README: all listed values are machine-learned estimates of what the stated method would give and should not be cited as calculations or measurements. Some random noise has been added.

Note on the Ta interstitial sitting between the amorphous HfTiO4 film and the Si(001) surface (remark: an idealized interface; a learned potential made the glass): segregation energy (negative when the best interface site is more stable than a site inside the semiconductor) with estimated r2SCAN is about -0.72 eV.
As for the Al3Sc(111)/Zr-ended aluminium diboride-type ZrB2(0001) interface with a sheet density of 6.2e14 B atoms per cm² (remark: not checked against measurements), the separation energy per unit area (after relaxation, impurity kept on the side that minimizes the energy) with estimated r2SCAN comes out at 3.2 J/m².
Q: What is the estimated HSE06 complex binding energy (sum of the two neutral formation energies minus that of the neutral pair) for Si (Fd-3m) containing the Na interstitial and Li on the Si sublattice as nearest neighbours? A: 2.3 eV.
Entry for amorphous Si0.6Ca0.4O1.16N0.29 on SiGe(001) with S substituting for Si at the interface (remark: an idealized interface; a learned potential made the glass): estimated r2SCAN dopant segregation energy (best interface site relative to the semiconductor interior, negative if the interface is preferred) = about -0.93 eV.
Evaluating the relaxed interfacial work of separation for the Sb(0001)/Sc2O3(110) (bixbyite structure) stack with F at 8.8 atoms per nm² between the layers (remark: not checked against measurements) with estimated r2SCAN gives about 0.88 J/m2.
Checked the estimated HSE06 neutral binding energy (referenced to the two isolated neutral defects, positive if pairing is favoured) for a single Li adatom directly beside an adsorbed Na atom in monolayer WS2 and got 1.2 eV.
We consider the 1NN complex of the Ba_Ge substitutional defect with substitutional Ni on the Ge site in germanium, for which the estimated HSE06 pairing energy (isolated neutral defects minus neutral pair, positive if bound) is 1.3 eV.
For reference, the estimated r2SCAN interface segregation energy (referenced to the dopant inside the semiconductor, negative if the best interface site attracts it) for the Sc interstitial at an interface site in the Nb/Si(001) stack (remark: an idealized interface) is -2.2 eV.
Entry for a defect pair in CdTe with the Ni interstitial next to Se at a site normally held by Te (remark: all defects neutral): estimated HSE06 defect-pair binding energy = 0.4 eV.
The estimated r2SCAN data give the relaxed work of separation (impurity left on the energetically preferred surface) for Ir(001)/Co2Si-type Ni2Si(210) with 8.1e14 atoms/cm² of H between film and substrate (remark: not checked against measurements) as about 2.8 J/m2.
Checked the estimated r2SCAN relaxed separation work for the Au(001)/MnP-type NiSi(011) interface with F at a coverage of 1/2 ML (remark: not checked against measurements) and got about 0.4 J/m².
With exchange and correlation described by estimated r2SCAN+rVV10, the relaxed work of separation (impurity left on the energetically preferred surface) for V-ended SrVO3(001) (cubic perovskite structure) coated with Mo(110), with B at 10.3 atoms per nm² at the boundary (remark: this method has passed no lab check, and failed one on pairs that react) is 2.1 J/m2.
The estimated HSE06 result for the defect-pair binding energy of a defect pair in SiC (F-43m) with the Cl_i defect next to an extra Nb atom between lattice sites (remark: all defects neutral) is 1.9 eV.
System: substitutional Ga on the Si site at the Si(001) face beneath a layer of YIn3 (remark: an idealized interface); functional: estimated r2SCAN; best-site segregation energy: about -1.3 eV.
Estimated HSE06 predicts the trap binding energy (last interstitial only, all species neutral, positive if trapped) for the SeV cluster in germanium after capturing Ru at an interstitial site to be 3.8 eV.
